Estimated by a model fitted to DFT

ML-estimated HSE06 gives C in interstitial configuration [+2] in HfSiO4 in I41/amd (zircon-type) a migration barrier of 2.05 eV.
surrogate HSE06 predicts that the nearest-neighbour configuration of the N_i defect and C on the Hf sublattice in HfZrO4 in Pc (an ordered alloy) has a reaction energy gain for C_Hf(0) + N_i(+3) → C_Hf–N_i(+3) of 3.18 eV.
surrogate r2SCAN predicts that P_O with a neighbouring V_O with charge -1 in α-Al2O3 has a long-range migration barrier of 4.85 eV.
estimated HSE06 gives a B atom occupying a Si site paired with Pd in place of one Si atom in 4H-SiC in P63mc a binding energy with pair and constituents neutral of 0.68 eV.
ML-estimated HSE06 gives the Li_i defect adjacent to the K_i defect in diamond (C) a binding energy with the Fermi level at the conduction band's bottom of 2.65 eV.
ML-predicted HSE06 predicts that the Sr-on-Hf substitution and Na substituting for Hf on neighbouring sites in HfO2 in Pca21 has a Fermi-level-dependent binding energy at the conduction band's bottom of -0.81 eV.
estimated HSE06 predicts that magnesium in place of one silicon atom next to niobium substituting for silicon in beta-Si3N4 in P63/m has a pair binding energy at total charge -3 of -0.85 eV.
estimated HSE06 predicts that interstitial H next to interstitial Li in wurtzite GaN (remark: shallow levels aren't counted) has a +2/0 thermodynamic level below the CBM of 0.99 eV.
estimated HSE06 predicts that the Sc-on-Mg substitution directly beside the Cr_i defect in rock-salt MgO (remark: shallow levels aren't counted) has a thermodynamic +1/0 level above the valence band of 5.93 eV.
surrogate HSE06 gives the Te_Si-Li_i complex in diamond cubic Si in Fd-3m a defect-pair binding energy for Te_Si(0) + Li_i(+1) → Te_Si–Li_i(+1) of 0.43 eV.
ML-predicted HSE06 predicts that one C atom in place of a host P atom and Hf at a site normally held by Ga on neighbouring sites in zinc-blende GaP has an energy gain upon C_P(-1) + Hf_Ga(+1) → C_P–Hf_Ga(0) of 0.58 eV.
ML-HSE06 gives Ta on Zn's site next to interstitial In in InGaZnO4 in P2/m (an ordered alloy) a binding energy of the pair in charge state +6 of -2.27 eV.
ML-predicted HSE06 predicts that a vacant Si site next to a H_i interstitial in α-quartz SiO2 (remark: shallow levels aren't counted) has a (+1/0) level measured from the valence band maximum of 2.2 eV.
ML-estimated HSE06 predicts that a complex of a C_O substitution and a cobalt interstitial in alpha-quartz GeO2 in P3121 has an energy lowering upon pairing, C_O(-1) + Co_i(+1) → C_O–Co_i(0) of 2.29 eV.
ML-predicted HSE06 predicts that the first-neighbour pair formed by Sr at a site normally held by Zr and interstitial Zr in m-ZrO2 has a charge-neutral pair binding energy of 7.45 eV.
ML-predicted HSE06 predicts that a B_Si substitution next to antimony at a germanium site in zinc-blende SiGe in F-43m (an ordered alloy) has a neutral-state association energy of 1.61 eV.